ML estimates for possibly hypothetical materials (not calculations)

ML-r2SCAN+rVV10 run on CsKGa2I8 (space group R-3) finished: electron DOS effective mass = 1.41 m_0